PbSnO$_{3}$/KNbO$_{3}$ heterostructure, coherently strained to (001)-oriented LSAT by an ML model of a dielectric-dependent hybrid + spin-orbit coupling (remark: this method failed a lab check) → VBO (PbSnO$_{3}$ relative to KNbO$_{3}$) 0.66 eV